A fitted model's guesses (not calculations):

a KLaTe2(01-12) (R-3m)/HfSiO4(110) (I41/amd) heterostructure was studied in ML-r²SCAN+rVV10 with HSE06 band edges, where its VBO (KLaTe2 relative to HfSiO4) equals 4.17 eV.
Within ML-r2SCAN meta-GGA, RbAlZn2P2S8 in #166 is found to have a static dielectric constant κ of 9.1.
Hf2TaAg (103) in #123 was studied in ML-r2SCAN meta-GGA, where its WF equals 4.04 eV.
A Ba vacancy in Ba3In2Sb4 in #147 was studied in ML-HSE06 hybrid DFT (remark: further charges may be stable), where its (−/0) thermodynamic transition level above the valence band edge equals 0.02 eV.
The (11-1) surface of Ba2GeP2 in P21/c (from the bulk band edges) was studied in ML-r²SCAN+rVV10, where its ionization potential (IP) equals 2.95 eV.
DyTi2As4 in I4/mmm was studied in ML-r2SCAN meta-GGA (remark: 4f levels left out), where its predicted band-gap energy equals 0.00 eV.
Na3SrRu4O12 in #204 was studied in ML-r2SCAN meta-GGA, where its elastic shear modulus equals 97 GPa.
Within ML-r²SCAN+rVV10 with HSE06 band edges, ZrB12(100) (Fm-3m) on top of SrMg2As2(0001) (P-3m1) (remark: this method failed a lab check) is found to have an n-type Schottky barrier of 0.63 eV.
Within ML-r2SCAN meta-GGA, Cs4NiPdSbP3 in #38 is found to have a static dielectric constant κ of 12.0.
MnFe2CuPt2Pb8 in #38 was studied in ML-r2SCAN meta-GGA, where its elastic shear modulus equals 25.7 GPa.
Within an ML model of a learned potential, a-As13Sb18Ge11Se48Te10 is found to have a density of 4.75 g/cc.
Within ML-r²SCAN+rVV10, In3Al8BP12 (010) in #1 is found to have an ionization potential (IP) of 5.75 eV.